These calculated values have been blurred a little, so none is exact

approximate HSE06 run on h-BN, (O_N–O_N) defect complex (remark: the host may rearrange around O_N–O_N(-2)) finished: binding energy (EF at the CBM, energy released on pairing) = 2.66 eV
approximate HSE06 run on zircon (ZrSiO4), (P_Si–P_Si) defect complex (remark: some electrons of P_Si–P_Si(-4) may be the host's own; P_Si–P_Si(-4) may not be converged; some electrons of P_Si(-3) may be the host's own) finished: binding energy (P_Si⁻³ + P_Si⁻¹ → (P_Si-P_Si)⁻⁴, energy released on pairing) = 0.54 eV
approximate HSE06 run on 4H-SiC [P6_3mc, No. 186], (Mg_Si–B_Si) defect complex (remark: B_Si–Mg_Si can rearrange into a lower defect) finished: (−2/−1) thermodynamic transition level above the valence band edge = 0.78 eV
approximate r²SCAN run on tungsten sulfide WS2 [P6_3/mmc, No. 194], interstitial gallium diffusion, bulk 2H, 1+ charge state (remark: r2SCAN's barrier changed by -0.15 eV from the smaller supercell to the larger, so it may not be converged in the cell's size) finished: (0 0 1) in-plane migration barrier = 1.34 eV
approximate HSE06 run on hafnium zirconium oxide HfZrO4 [Pc, No. 7], (V_O–La_Zr) defect complex, ordered arrangement of the alloy atoms finished: binding energy (La_Zr⁻¹ + V_O⁺² → (La_Zr-V_O)⁺¹, energy released on pairing) = 1.1 eV
approximate HSE06 run on wurtzite GaN [P6_3mc, No. 186], (V_N–S_N) defect complex (remark: S_N–v_N(+4) may not be converged; at or just beyond a band edge in HSE06) finished: (+2/+4) thermodynamic transition level above the valence band edge = -0.51 eV
approximate HSE06 run on magnesium oxide MgO [Fm-3m, No. 225], (Ga_Mg–B_Mg) defect complex finished: binding energy (EF at the VBM, energy released on pairing) = -0.26 eV
approximate HSE06 run on wurtzite AlN [P63mc], O on N's site next to a vacancy of N finished: (−1/0) thermodynamic transition level above the valence band edge = 5.47 eV